{"compound": "Pd₂ZrMn", "space_group": "Fm-3m", "system": "(110) facet", "method": "ML-r2SCAN", "vacuum work function [eV]": 4.0}
{"compound": "NiRh₂Bi₆", "space_group": "Pnnm", "system": "(301) facet", "method": "ML-r2SCAN", "vacuum work function [eV]": 4.2}
{"compound": "V₃Ir", "space_group": "P4/mmm", "system": "(112) facet", "method": "ML-r2SCAN", "vacuum work function [eV]": 4.1}
{"compound": "Ba₉Al₃V₄N₅", "space_group": "P6mm", "system": "(0001) facet", "method": "ML-r2SCAN+rVV10", "vacuum work function [eV]": 2.7}
{"compound": "Sr₂Si", "space_group": "I4/mcm", "system": "(211) facet", "method": "ML-r2SCAN", "vacuum work function [eV]": 2.6}
{"compound": "Na₂ReO₄", "space_group": "I4/mmm", "system": "(110) facet", "method": "ML-r2SCAN", "vacuum work function [eV]": 4.0}
{"compound": "SrAgRu₂O₈", "space_group": "P-4", "system": "(110) facet", "method": "ML-r2SCAN", "vacuum work function [eV]": 5.8}
{"compound": "Sr2IrGa", "space_group": "R3m", "system": "(11-20) surface", "method": "ML-r2SCAN+rVV10", "vacuum work function [eV]": 2.8}
{"compound": "Sc₃Zn₂Zr", "space_group": "Cmmm", "system": "(010) facet", "method": "ML-r2SCAN+rVV10", "vacuum work function [eV]": 3.7}
{"compound": "ZrTaC₂", "space_group": "I4₁/amd", "system": "(101) facet", "method": "ML-PBEsol", "vacuum work function [eV]": 2.9}
{"compound": "Ag2CuPbS4", "space_group": "I-42m", "system": "(102) surface", "method": "ML-r2SCAN+rVV10", "vacuum work function [eV]": 5.5}
{"compound": "Sc₇Co₈Pt₉", "space_group": "C2/m", "system": "(001) facet", "method": "ML-r2SCAN", "vacuum work function [eV]": 4.2}